1. BaAgTe2 (space group #123): ML-r2SCAN+rVV10 lowest plasma frequency 1.03 eV
2. Hf18Zr6Ga12Ge3B8N (space group C2/m): ML-r2SCAN meta-GGA lowest plasma frequency 1.66 eV
3. Y2Hf5AlGa3N2 (space group P-31m): ML-r2SCAN meta-GGA lowest plasma frequency 2.40 eV
4. Y3Sc9Al4Ga8 (space group P4/mmm): ML-r2SCAN meta-GGA lowest plasma frequency 1.31 eV
5. CaLa3Cu2Te6 (space group #12): ML-r2SCAN+rVV10 lowest plasma frequency 1.43 eV
6. MnAl3ZnGaPt8 (space group #127): ML-r2SCAN meta-GGA lowest plasma frequency 3.68 eV
7. Ca4YAg (space group P4/mmm): ML-r2SCAN meta-GGA lowest plasma frequency 2.20 eV
8. Pt3O2(BO3) (space group #10): ML-r2SCAN+U lowest plasma frequency 1.05 eV
9. NbMoZnC (space group P-3m1): ML-r2SCAN meta-GGA lowest plasma frequency 2.27 eV
10. Pd5Ir2Si (space group Immm): ML-r2SCAN meta-GGA lowest plasma frequency 3.79 eV
11. HfNi4Fe (space group #12): ML-r2SCAN meta-GGA lowest plasma frequency 3.11 eV
12. TiTlAl2 (space group #15): ML-r2SCAN meta-GGA lowest plasma frequency 2.79 eV